Estimated by a model fitted to DFT

Formula; Theory; Remark; Work of separation [J/m²]
Be(0001) on C(110) (diamond structure); ML-estimated r²SCAN+rVV10; this method failed its lab check; 3.9
NiS (11-20)/SrGeO3 (11-1) stack; ML-estimated r²SCAN+rVV10; this method failed a lab check: work of separation; 0.5
Ta5B6 (010)/TbNiSb (110) stack; ML-estimated r²SCAN+rVV10; this method failed a lab check: work of separation; 3.2
fcc Co (110)/Ba2ZrS4 (001) stack; ML-estimated r²SCAN+rVV10; this method failed a lab check: work of separation; 1.3